## P63/mmc Ho(10-11) on I-42d SiO2(001)
ML-r²SCAN+rVV10 with HSE06 band edges results
remark: this method failed a lab check; 4f levels left out
electron barrier: 2.02 eV

## Pnma SrNbO3(100) on P212121 ZnO2H2(010)
ML-r²SCAN+rVV10 with HSE06 band edges results
remark: this method failed a lab check
electron barrier: 0.38 eV

## MgPd(110) (Pm-3m)/BiS2(110) (C2/m) contact
ML-r²SCAN+rVV10 with HSE06 band edges results
remark: this method failed a lab check
electron barrier: 0.30 eV

## RhSi(100) (P2_13)/KZnF3(100) (Pm-3m) contact
ML-r²SCAN+rVV10 with HSE06 band edges results
remark: this method failed a lab check
electron barrier: 2.53 eV

## Mo2N(001) (I4_1/amd)/SnO2(101) (P4_2/mnm) contact, lattice match 2
ML-r²SCAN+rVV10 with HSE06 band edges results
remark: this method failed a lab check
electron barrier: -0.15 eV

## TiTe2(0001) (P-3m1)/BaSnO3(100) (Pm-3m) contact, lattice match 3
ML-r²SCAN+rVV10 with HSE06 band edges results
remark: this method failed a lab check
electron barrier: 1.10 eV

## TiSe2(0001) (P-3m1)/InSe(0001) (R3m) contact
ML-r²SCAN+rVV10 with HSE06 band edges results
remark: this method failed a lab check
electron barrier: 0.77 eV

## Pnnm Ti2Se(100) on I4/mmm Sr4Sb2O(001)
ML-r²SCAN+rVV10 with HSE06 band edges results
remark: this method failed a lab check
electron barrier: 0.16 eV

## BaAg5(0001) (P6/mmm)/ZrO2(001) (P4_2/nmc) contact
ML-r²SCAN+rVV10 with HSE06 band edges results
remark: this method failed a lab check
electron barrier: 0.86 eV

## Cu2SnTe3(010) (Imm2)/CuRhO2(01-12) (R-3m) contact
ML-r²SCAN+rVV10 with HSE06 band edges results
remark: this method failed a lab check
electron barrier: 1.15 eV

## TiRu(100) (Pm-3m)/Zr3GeO8(101) (I-42m) contact
ML-r²SCAN+rVV10 with HSE06 band edges results
remark: this method failed a lab check
electron barrier: 1.23 eV

## Cu3Al(001) (Pmmn)/InI(010) (Cmcm) contact
ML-r²SCAN+rVV10 with HSE06 band edges results
remark: this method failed a lab check
electron barrier: 0.85 eV